A fitted model's guesses

Crystal	Symmetry	Case	Method	Energy to exchange two nearby atoms [eV]
Pt3CaAs4	Pnma, no. 62	paired As-on-Pt and Pt-on-As antisites, charge: 0	ML-r2SCAN+rVV10	2.10
Al3Sr2Ge	Cm, no. 8	paired Al-on-Ge and Ge-on-Al antisites, charge: 0	ML-r2SCAN	0.13
NiFeMnSi	I-4m2, no. 119	paired Ni-on-Si and Si-on-Ni antisites, charge: 0	ML-r2SCAN	1.20
MnPd4Bi	C2/m	Bi and Pd on each other's sites, charge: 0	ML-r2SCAN	1.16
NiHf6As2	P-62m, no. 189	paired Ni-on-Hf and Hf-on-Ni antisites, charge: 0	ML-r2SCAN	3.17
MoSc3O6	R-3, no. 148	paired Mo-on-Sc and Sc-on-Mo antisites, charge: 0	ML-r2SCAN+U	0.52
ordered MgTe0.8S0.2	P21/c, no. 14	paired S-on-Te and Te-on-S antisites, charge: 0	ML-r2SCAN	-0.09
AuCsBr2	R-3m, no. 166	paired Br-on-Au and Au-on-Br antisites, charge: 0	ML-r2SCAN+rVV10	1.93
Si2CN4	Aea2, no. 41	paired C-on-N and N-on-C antisites, charge: 0	ML-r2SCAN	2.82
GaPtCa	Pmmm, no. 47	paired Ga-on-Ca and Ca-on-Ga antisites, charge: 0	ML-r2SCAN	2.07
triple perovskite barium nickel niobate	-	paired Ni-on-Nb and Nb-on-Ni antisites, charge: 0	ML-r2SCAN	1.39
Co16Fe6P7	Fm-3m, no. 225	paired Fe-on-Co and Co-on-Fe antisites, charge: 0	ML-r2SCAN	0.21
SiO2	Pn-3m	O and Si on each other's sites, charge: 0	ML-r2SCAN+U	12.13
Rh7NiFe8	Pm-3m, no. 221	paired Fe-on-Rh and Rh-on-Fe antisites, charge: 0	ML-r2SCAN	0.20
V2Pd6Pt	C2/m	Pt and V on each other's sites, charge: 0	ML-r2SCAN	0.31
NaCu5V2S8	P-42m	S and Na on each other's sites, charge: 0	ML-r2SCAN	3.61
lead chromate	Cmcm, no. 63	paired Pb-on-Cr and Cr-on-Pb antisites, charge: 0	ML-r2SCAN+U	3.68
Gd2CaO4	Pnma, no. 62	paired Gd-on-Ca and Ca-on-Gd antisites, charge: 0	ML-r2SCAN	0.39
LaBiO4	P2/c	O and La on each other's sites, charge: 0	ML-r2SCAN	8.22
strontium indate	P21/c, no. 14	paired Sr-on-In and In-on-Sr antisites, charge: 0	ML-r2SCAN	1.18
NbMgSb4	P-42m, no. 111	paired Mg-on-Nb and Nb-on-Mg antisites, charge: 0	ML-r2SCAN+U	1.39
Ta4CN3	P-6m2, no. 187	paired Ta-on-C and C-on-Ta antisites, charge: 0	ML-r2SCAN	10.14
In3ScGe7	R-3c, no. 167	paired In-on-Ge and Ge-on-In antisites, charge: 0	ML-r2SCAN	0.60
La3In5Bi2Sb2Pd3	Pm, no. 6	paired In-on-Pd and Pd-on-In antisites, charge: 0	ML-r2SCAN	0.85